Estimates, from a fitted model

For each compound: ML-estimated elastic stiffness constant C11 [gigapascals]; ML-estimated highest optical phonon frequency [wavenumbers]; ML-estimated heat of formation [eV/atom]; ML-estimated average volume per atom [Å³]; ML-estimated Debye characteristic temperature [K]
YbNi3Si2 | 240, 395, -0.71, 13.42, 367
Ni3.04Ga0.8712Sb0.0088Mg0.08 | 220, 303, -0.27, 11.55, 406
Te7Mo3 | 120, 289, -0.28, 25.5, 193
Ba3CdSb2O9 | 190, 762, -2.40, 14.80, 350
Mn2.43Fe0.47Ca0.12Al1.98Ge0.1Si2.9O12 | 300, 1009, -2.91, 9.84, 722
AlCuMo | 290, 378, -0.22, 13.96, 470
Cd2Si [Fm-3m] | 110, 202, 0.03, 21.9, 271
PdAg4 | 160, 180, -0.06, 16.48, 243